| Compound | Space group | Theory | Result |
|---|---|---|---|
| BiP7S12 | P-3m1 | ML-r²SCAN+rVV10 | effective mass of holes in the a–b plane 1.7 m_e |
| BaCo2Nb2Sb | I-42d | ML-r²SCAN | phonon contribution to the Helmholtz free energy (T = 200 K) 4 meV atom⁻¹ |
| Mn3Ca2Ba2Se10 | C2/m | ML-r²SCAN+U | maximum integrated spin magnetization within an atomic sphere 3.6 Bohr magnetons |
| SnZnAsP | I2_12_12_1 | ML-HSE | refractive index n 3.3 |